A fitted model's guesses for possibly hypothetical materials (not first-principles results):

We ran ML-r2SCAN+rVV10 on non-crystalline Ga0.69Ba0.14Al0.1Ge0.07O1.47 (remark: a learned potential made the glass) and found that its formation energy is -2.3 eV atom⁻¹.
When amorphous Na67Fe33 oxide is calculated with ML-r2SCAN+rVV10 (remark: a learned potential made the glass), the formation energy is -1.9 eV atom⁻¹.
We ran ML-r2SCAN+rVV10 on amorphous Al94Cr6 oxide (remark: a learned potential made the glass) and found that its formation energy is -3.2 eV atom⁻¹.
We ran ML-r2SCAN+rVV10 on non-crystalline silicon aluminum oxynitride (Si0.59Al0.41O1.175N0.413) (remark: a learned potential made the glass) and found that its formation energy is -2.5 eV atom⁻¹.
We ran ML-r2SCAN+rVV10 on non-crystalline Zn0.53C0.25H0.22 (mass density 2.174 g cm⁻³) (remark: a learned potential made the glass) and found that its formation energy is 0.2 eV atom⁻¹.
When a-W0.49Al0.4Hf0.11 is calculated with ML-r²SCAN (remark: a learned potential made the glass), the formation energy is 0.1 eV atom⁻¹.
When non-crystalline Zn0.48Sn0.39Ga0.13O1.46 is calculated with ML-r2SCAN+rVV10 (remark: a learned potential made the glass), the formation energy is -1.7 eV atom⁻¹.
We ran ML-r2SCAN+rVV10 on non-crystalline Te0.71S0.16Zr0.13 (remark: a learned potential made the glass) and found that its formation energy is -0.2 eV atom⁻¹.
We ran ML-r2SCAN+rVV10 on non-crystalline Si0.77Zr0.23 (mass density 2.615 g cm⁻³) (remark: a learned potential made the glass) and found that its formation energy is 0.0 eV atom⁻¹.
We ran ML-r²SCAN on a-Co0.43B0.39Zr0.18 (remark: a learned potential made the glass) and found that its formation energy is -0.3 eV atom⁻¹.
When non-crystalline P0.54Sn0.46O2.27 is calculated with ML-r2SCAN+rVV10 (remark: a learned potential made the glass), the formation energy is -2.1 eV atom⁻¹.
We ran ML-r2SCAN+rVV10 on amorphous Nb56Al44 oxide (remark: a learned potential made the glass) and found that its formation energy is -3.0 eV atom⁻¹.
When non-crystalline Ga0.78Mg0.17Sn0.05Ox is calculated with ML-r2SCAN+rVV10 (remark: a learned potential made the glass), the formation energy is -2.1 eV atom⁻¹.
We ran ML-r2SCAN+rVV10 on non-crystalline aluminum scandium oxynitride (Al0.8Sc0.2O1.225N0.183) (remark: a learned potential made the glass) and found that its formation energy is -3.1 eV atom⁻¹.
When non-crystalline Te0.57Zn0.43O1.57 is calculated with ML-r2SCAN+rVV10 (remark: a learned potential made the glass), the formation energy is -1.3 eV atom⁻¹.
We ran ML-r2SCAN+rVV10 on non-crystalline Ge0.66Ti0.25Al0.09O1.96 (remark: a learned potential made the glass) and found that its formation energy is -2.2 eV atom⁻¹.